Within ML-DFT (r2SCAN), Ba4Zr3O10(105) surface (space group No. 139) is found to have an estimated surface band gap of 3.04 eV.
Ho2O2Se(01-11) surface (space group No. 164) was studied in ML-DFT (r2SCAN) (remark: 4f levels left out), where its estimated surface band gap equals 2.43 eV.
Within ML-r2SCAN+U, CdCrSnO6(100) surface (space group No. 102) is found to have an estimated surface band gap of 0.37 eV.
Rb2BaP2O6(100) surface (space group No. 12) was studied in ML-DFT (r2SCAN), where its estimated surface band gap equals 4.05 eV.
Within ML-DFT (r2SCAN), the (01-2) surface of Ba9Cu2Zn4S14 (space group P-1) is found to have an estimated surface band gap of 1.79 eV.
Within ML-r2SCAN+U, double perovskite Ca2CoTeO6(111) surface is found to have an estimated surface band gap of 2.47 eV.
The (11-20) surface of PbHfO3 (space group R3c) was studied in ML-DFT (r2SCAN), where its estimated surface band gap equals 3.12 eV.
The (100) surface of SrTiN2 (space group I41/amd) was studied in ML-DFT (r2SCAN), where its estimated surface band gap equals 0.82 eV.
CsCaSn2P3O11(012) surface (space group No. 2) was studied in ML-DFT (r2SCAN), where its estimated surface band gap equals 3.63 eV.
The (110) surface of Ca2TiO4 (space group Pbam) was studied in ML-DFT (r2SCAN), where its estimated surface band gap equals 2.73 eV.
The (011) surface of Y2GeO2S3 (space group Pnma) was studied in ML-DFT (r2SCAN), where its estimated surface band gap equals 2.05 eV.
The (111) surface of AgO (argentic oxide) (space group No. 14) was studied in ML-DFT (r2SCAN), where its estimated surface band gap equals 0.07 eV.
Within ML-r2SCAN+rVV10, the (201) surface of Rb2S3 (dirubidium trisulfide) (space group No. 62) is found to have an estimated surface band gap of 1.62 eV.
LiTiO2F(100) surface (space group No. 12) was studied in ML-r2SCAN+rVV10, where its estimated surface band gap equals 3.48 eV.
Within ML-r2SCAN+rVV10, the (0001) surface of LaI3 (space group R-3) is found to have an estimated surface band gap of 3.06 eV.
Within ML-r2SCAN+rVV10, BaSrCa2Te4(100) surface (space group No. 74) is found to have an estimated surface band gap of 1.79 eV.
Y2GaCrO6(11-3) surface (space group No. 14) was studied in ML-r2SCAN+U, where its estimated surface band gap equals 2.13 eV.
Within ML-r2SCAN+rVV10, the (40-1) surface of Al2Se5 (space group C2/m) is found to have an estimated surface band gap of 1.57 eV.
The (102) surface of Pr6N3S4Cl (space group Pnma) was studied in ML-DFT (r2SCAN) (remark: 4f levels left out), where its estimated surface band gap equals 0.83 eV.
Within ML-DFT (r2SCAN), SnB4S7(210) surface (space group No. 31) is found to have an estimated surface band gap of 1.78 eV.
Within ML-r2SCAN+U, RbV(SSe4)2(0001) surface (space group No. 147) is found to have an estimated surface band gap of 0.45 eV.
Within ML-DFT (r2SCAN), Ba2BiNbO6(110) surface (space group No. 225) is found to have an estimated surface band gap of 2.21 eV.
The (011) surface of AgZnPO4 (silver zinc phosphate) (space group No. 2) was studied in ML-r2SCAN+U, where its estimated surface band gap equals 1.98 eV.
Within ML-r2SCAN+rVV10, the (010) surface of Ca3Si2As4 (space group C2/c) is found to have an estimated surface band gap of 0.98 eV.
Ba2BiInO5(010) surface (space group No. 36) was studied in ML-r2SCAN+rVV10, where its estimated surface band gap equals 2.15 eV.
The (010) surface of Ac2CoO4 (space group Ccc2) was studied in ML-DFT (r2SCAN), where its estimated surface band gap equals 2.18 eV.
K2SnAs2(130) surface (space group No. 72) was studied in ML-r2SCAN+rVV10, where its estimated surface band gap equals 1.28 eV.
The (010) surface of Mg2Zn3HgSe6 (space group Cm) was studied in ML-r2SCAN+rVV10, where its estimated surface band gap equals 1.61 eV.
The (011) surface of SbBiO4 (space group P21/m) was studied in ML-r2SCAN+rVV10, where its estimated surface band gap equals 2.82 eV.
NaLuO2(001) surface (space group No. 141) was studied in ML-DFT (r2SCAN), where its estimated surface band gap equals 2.97 eV.
Within ML-DFT (r2SCAN), the (011) surface of ZnSiP2 (space group Pna21) is found to have an estimated surface band gap of 1.09 eV.
Within ML-DFT (r2SCAN), La3Lu2Cu3N2O14(11-20) surface (space group No. 194) is found to have an estimated surface band gap of 0.72 eV.